Estimated by a model fitted to DFT

formula & functional & remark & result \\
\hline
Fm-3m Ir(100) on Pmmn Cu3Sn(001) & ML-estimated r²SCAN+rVV10 & - & separation work 4.02 J/m^2 \\
hexagonal Re(10$\bar{1}$1)/tetragonal RbAlF$_{4}$(100) interface & ML-estimated r²SCAN+rVV10 & this method failed a lab check: work of separation & separation work 0.52 J/m^2 \\
film of CuPd(110) on B-terminated HfB$_{2}$(0001) (aluminium diboride type) & ML-estimated r²SCAN+rVV10 & this method has passed no lab check, and failed one on pairs that react & ideal work of separation (W$_{sep}$) 4.11 J/m^2 \\
cubic MgTe$_{2}$(100)/tetragonal KInTe$_{2}$(110) interface & ML-estimated r²SCAN+rVV10 & - & separation work 0.33 J/m^2 \\
cubic Ti$_{2}$C(110)/orthorhombic SnS(100) interface & ML-estimated r²SCAN+rVV10 & this method failed a lab check: work of separation & separation work 2.55 J/m^2 \\
orthorhombic PdF$_{4}$(100)/orthorhombic SrSi$_{6}$N$_{8}$(010) interface & ML-estimated r²SCAN+rVV10 & - & separation work 5.3 J/m^2 \\
enargite-type Cu$_{3}$PSe$_{4}$(010)/rhombohedral Sb$_{2}$Te$_{2}$Se(0001) interface & ML-estimated r²SCAN+rVV10 & - & separation work 0.27 J/m^2 \\
orthorhombic BaPd(010)/cubic YB$_{6}$(110) interface & ML-estimated r²SCAN+rVV10 & - & separation work 2.09 J/m^2 \\